Zn2MoTi3 (space group P-3m1)
functional: ML-r²SCAN, quasi-harmonic to first order
mean linear thermal expansion coefficient at 300 K from r2SCAN: 9 ppm/°C

AlFrTe2(110) surface (space group I-42d)
functional: an ML model of the study of adsorption in HSE06 (starting from r²SCAN's structures)
HSE06 adsorption energy of OH: 0.0 eV